Approximate values from a learned model for possibly hypothetical materials (not calculations):

[ML-r2SCAN meta-GGA] Ti in Ni at 750 K: Gibbs free energy of grain boundary segregation = -0.39 eV
[ML-r2SCAN meta-GGA] N in Pd at 400 K: Gibbs free energy of grain boundary segregation = -0.44 eV
[ML-r2SCAN meta-GGA] Au in the Cu matrix (T = 700 K): Gibbs free energy of grain boundary segregation = -0.32 eV
[ML-r2SCAN meta-GGA] Bi in Cu at 500 K: Gibbs free energy of grain boundary segregation = -1.04 eV
[ML-r2SCAN meta-GGA] Li in the Cu matrix (T = 650 K): Gibbs free energy of grain boundary segregation = -0.24 eV
[ML-r2SCAN meta-GGA] Al in Rh at 450 K: Gibbs free energy of grain boundary segregation = -0.19 eV
[ML-r2SCAN meta-GGA] Mg in Mo at 550 K: Gibbs free energy of grain boundary segregation = -0.53 eV
[ML-r2SCAN meta-GGA] Sb in Cu at 700 K: Gibbs free energy of grain boundary segregation = -0.72 eV
[ML-r2SCAN meta-GGA] V in Al at 600 K: Gibbs free energy of grain boundary segregation = -0.22 eV
[ML-r2SCAN meta-GGA] Tc in the Ni matrix (T = 600 K): Gibbs free energy of grain boundary segregation = -0.22 eV
[ML-r2SCAN meta-GGA] Ba in the Rh matrix (T = 700 K): Gibbs free energy of grain boundary segregation = -2.15 eV
[ML-r2SCAN meta-GGA] Ba in Au at 800 K: Gibbs free energy of grain boundary segregation = -1.58 eV
[ML-r2SCAN meta-GGA] Sc in the Ir matrix (T = 600 K): Gibbs free energy of grain boundary segregation = -0.61 eV
[ML-r2SCAN meta-GGA] Rh in the Ta matrix (T = 500 K): Gibbs free energy of grain boundary segregation = -0.61 eV
[ML-r2SCAN meta-GGA] C in the Mo matrix (T = 650 K): Gibbs free energy of grain boundary segregation = -2.25 eV
[ML-r2SCAN meta-GGA] H in the Ti matrix (T = 600 K): Gibbs free energy of grain boundary segregation = 0.01 eV